ML-r2SCAN with HSE06 band edges predicts that Fe on Si's site in Co2MnSiSe3S (Cm) (in the growth that favours it most) (remark: further charges may be stable) has a formation energy (charge -1, Fermi level at VBM) of 1.60 eV. ML-r2SCAN with HSE06 band edges gives Ge on Sr's site in Sr2GeSi2O7 (C2/c) (in the growth that favours it most) (remark: further charges may be stable) a formation energy (charge -1, Fermi level at VBM) of 5.35 eV. ML-r2SCAN with HSE06 band edges gives an indium atom occupying a phosphorus lattice site in MgP2 (P43212, no. 96) (in the growth environment that most promotes this defect) (remark: further charges may be stable) a formation energy (charge -1, Fermi level at VBM) of 3.92 eV. ML-r2SCAN+rVV10 with HSE06 band edges gives a fluorine atom occupying a selenium lattice site in AgInSe2 (AISe) (I-42d, no. 122) (in the growth environment that most promotes this defect) (remark: further charges may be stable) a formation energy (charge -1, Fermi level at VBM) of 2.60 eV. ML-r2SCAN with HSE06 band edges predicts that an oxygen atom occupying an arsenic lattice site in ZnAlAsSe (R3m, no. 160) (in the growth environment that most promotes this defect) (remark: further charges may be stable) has a formation energy (charge -1, Fermi level at VBM) of 4.72 eV. ML-r2SCAN+rVV10 with HSE06 band edges gives a lithium atom occupying a zinc lattice site in leiteite (zinc metaarsenite) (in the growth environment that most promotes this defect) (remark: further charges may be stable) a formation energy (charge -1, Fermi level at VBM) of 2.77 eV. ML-r2SCAN+rVV10 with HSE06 band edges gives gallium on the tellurium site in CoGaTe2 (I-42d, no. 122) (in the growth environment that most promotes this defect) (remark: further charges may be stable) a formation energy (charge -1, Fermi level at VBM) of 2.84 eV. ML-r2SCAN+rVV10 with HSE06 band edges gives Si on Se's site in SiSe2 (P21/c) (in the growth that favours it most) (remark: further charges may be stable) a formation energy (charge -1, Fermi level at VBM) of 4.27 eV. ML-r2SCAN with HSE06 band edges gives a hydrogen interstitial in ZrMo2S8 (C2/c, no. 15) (in the growth environment that most promotes this defect) (remark: further charges may be stable) a formation energy (charge -1, Fermi level at VBM) of 2.70 eV. ML-r2SCAN with HSE06 band edges predicts that a nitrogen atom occupying a phosphorus lattice site in ordered ZnGe0.5Si0.5P2 (I-4, no. 82) (in the growth environment that most promotes this defect) (remark: further charges may be stable) has a formation energy (charge -1, Fermi level at VBM) of 3.90 eV. ML-r2SCAN+rVV10 with HSE06 band edges gives germanium on the indium site in CuIn2GeS6 (P21/m, no. 11) (in the growth environment that most promotes this defect) (remark: further charges may be stable) a formation energy (charge -1, Fermi level at VBM) of 2.00 eV. ML-r2SCAN with HSE06 band edges predicts that a hydrogen interstitial in MgZn2S3 (Imm2, no. 44) (in the growth environment that most promotes this defect) (remark: further charges may be stable) has a formation energy (charge -1, Fermi level at VBM) of 4.47 eV. ML-r2SCAN with HSE06 band edges gives Nb on Zr's site in Ba2Zr7Se16 (R-3) (in the growth that favours it most) (remark: further charges may be stable) a formation energy (charge -1, Fermi level at VBM) of 1.85 eV. ML-r2SCAN+rVV10 with HSE06 band edges predicts that a sulfur atom occupying a phosphorus lattice site in CuIn3P2Te2 (P-4m2, no. 115) (in the growth environment that most promotes this defect) (remark: further charges may be stable) has a formation energy (charge -1, Fermi level at VBM) of 2.27 eV. ML-r2SCAN with HSE06 band edges predicts that a tellurium monovacancy in Nb3Ac2Te5 (I-43m, no. 217) (in the growth environment that most promotes this defect) (remark: further charges may be stable) has a formation energy (charge -1, Fermi level at VBM) of 3.16 eV. ML-r2SCAN with HSE06 band edges predicts that a lithium atom occupying a cadmium lattice site in ordered Cd0.5Zn0.5GeP2 (I-4, no. 82) (in the growth environment that most promotes this defect) (remark: further charges may be stable) has a formation energy (charge -1, Fermi level at VBM) of 1.11 eV. ML-r2SCAN+rVV10 with HSE06 band edges gives a potassium monovacancy in Ge2KSe4 (P4/nnc, no. 126) (in the growth environment that most promotes this defect) (remark: further charges may be stable) a formation energy (charge -1, Fermi level at VBM) of 1.51 eV. ML-r2SCAN+rVV10 with HSE06 band edges predicts that a fluorine atom occupying a tellurium lattice site in MgGa2Te2S2 (R-3m, no. 166) (in the growth environment that most promotes this defect) (remark: further charges may be stable) has a formation energy (charge -1, Fermi level at VBM) of 3.16 eV. ML-r2SCAN+rVV10 with HSE06 band edges predicts that an iridium atom occupying an antimony lattice site in InAl2Sb3 (Cc, no. 9) (in the growth environment that most promotes this defect) (remark: further charges may be stable) has a formation energy (charge -1, Fermi level at VBM) of 3.34 eV. ML-r2SCAN with HSE06 band edges predicts that a chlorine atom occupying an oxygen lattice site in Ge3O4 (P42/mbc, no. 135) (in the growth environment that most promotes this defect) (remark: further charges may be stable) has a formation energy (charge -1, Fermi level at VBM) of 5.11 eV. ML-r2SCAN+rVV10 with HSE06 band edges gives N on S's site in ZrS2 (R-3m) (in the growth that favours it most) (remark: further charges may be stable) a formation energy (charge -1, Fermi level at VBM) of 2.17 eV. ML-r2SCAN+rVV10 with HSE06 band edges predicts that a zinc atom occupying an aluminum lattice site in ordered In0.75Al0.25Sb (P-43m, no. 215) (in the growth environment that most promotes this defect) (remark: further charges may be stable) has a formation energy (charge -1, Fermi level at VBM) of 0.54 eV. ML-r2SCAN with HSE06 band edges gives Y on Sr's site in Sr2Si (Pnma) (in the growth that favours it most) (remark: further charges may be stable) a formation energy (charge -1, Fermi level at VBM) of 1.94 eV. ML-r2SCAN with HSE06 band edges predicts that a magnesium atom occupying a copper lattice site in SrCuSF (P4/nmm, no. 129) (in the growth environment that most promotes this defect) (remark: further charges may be stable) has a formation energy (charge -1, Fermi level at VBM) of 6.08 eV. ML-r2SCAN with HSE06 band edges gives interstitial O in Mg9V2O12 (C2/m) (in the growth that favours it most) (remark: further charges may be stable) a formation energy (charge -1, Fermi level at VBM) of 5.73 eV. ML-r2SCAN with HSE06 band edges predicts that gallium on the zinc site in La3ZnGaS7 (P63, no. 173) (in the growth environment that most promotes this defect) (remark: further charges may be stable) has a formation energy (charge -1, Fermi level at VBM) of 2.84 eV. ML-r2SCAN with HSE06 band edges predicts that a rhodium atom occupying a magnesium lattice site in MgB2C2 (Cmce, no. 64) (in the growth environment that most promotes this defect) (remark: further charges may be stable) has a formation energy (charge -1, Fermi level at VBM) of 3.40 eV. ML-r2SCAN+rVV10 with HSE06 band edges gives a magnesium atom occupying an aluminum lattice site in CdAl2Te4 (I-4, no. 82) (in the growth environment that most promotes this defect) (remark: further charges may be stable) a formation energy (charge -1, Fermi level at VBM) of 1.51 eV. ML-r2SCAN with HSE06 band edges gives a zirconium atom occupying a zinc lattice site in ordered Mg0.4Zn0.6Se0.2S0.8 (I-4m2, no. 119) (in the growth environment that most promotes this defect) (remark: further charges may be stable) a formation energy (charge -1, Fermi level at VBM) of 6.22 eV. ML-r2SCAN+rVV10 with HSE06 band edges gives Sb on Te's site in La2Te3 (Fddd) (in the growth that favours it most) (remark: further charges may be stable) a formation energy (charge -1, Fermi level at VBM) of 1.92 eV. ML-r2SCAN with HSE06 band edges predicts that F vacancy in RbMgGaF6 (Imma) (in the growth that favours it most) (remark: further charges may be stable) has a formation energy (charge -1, Fermi level at VBM) of 8.25 eV. ML-r2SCAN with HSE06 band edges predicts that Pt on Ba's site in BaNd2PtO5 (P4/mbm) (in the growth that favours it most) (remark: further charges may be stable) has a formation energy (charge -1, Fermi level at VBM) of 4.92 eV.